Approximate values from a learned model for real and hypothetical materials:

[ML-hybrid DFT (HSE06)] Cu2SrS2 in I41/amd: estimated band gap = 2.87 eV
[ML-hybrid DFT (HSE06)] C14H12CuN8S2 in C2/c: estimated band gap = 3.10 eV
[ML-HSE06+D3] AlPS3 in P21/c: estimated band gap = 3.03 eV
[ML-GW (G₀W₀@r2SCAN)] MgV2O4 in Fd-3m: estimated band gap = 1.50 eV
[ML-hybrid DFT (HSE06)] RhKS2 in R-3m: estimated band gap = 2.13 eV
[ML-QSGW] ScHgCsF6 in P312: estimated band gap = 9.15 eV
[ML-hybrid DFT (HSE06)] C14H16N2O8Ni in P-1: estimated band gap = 3.63 eV
[ML-hybrid DFT (HSE06)] Co4In3Ti5Pa3Se19 in Cmcm: estimated band gap = 0.80 eV